Estimated by a model fitted to DFT

crystal & theory & remark & separation work [J/m2] \\
\hline
hexagonal Zr(10-10) deposited on orthorhombic YAlO3(100) & ML-predicted r2SCAN+rVV10 & this method failed a lab check: work of separation & 2.29 \\
hexagonal Hf2S(10-12) deposited on cubic NaF(100) & ML-predicted r2SCAN+rVV10 & this method failed a lab check: work of separation & 0.95 \\
Pn-3m Cu2O(110) on P63/mmc WSe2(0001) & ML-predicted r2SCAN+rVV10 & - & 0.83 \\
hexagonal Re(10-10) deposited on trirutile MgSb2O6(100) & ML-predicted r2SCAN+rVV10 & this method failed a lab check: work of separation & 3.08 \\